Surrogate-model predictions

crystal & symmetry & case & method & result \\
\hline
InP & F-43m & Nb migration by the vacancy mechanism, zinc-blende, on In's site, paired with a vacancy of In, charge -1 & surrogate r2SCAN & energy barrier for diffusion (excluding formation) 1.9 eV \\
Al2O3 & R-3c & interstitially diffusing Sn with charge +2, corundum & ML-predicted r2SCAN & hopping barrier for long-range diffusion 2.51 eV \\
LiTaO3 & - & interstitial Ru atom with charge +2, rhombohedral & ML-predicted HSE06 & migration enthalpy 2.26 eV \\
AlAs & F-43m & interstitial Lu diffusion, zinc-blende, charge +3 & ML-predicted HSE06 & migration barrier 1.86 eV \\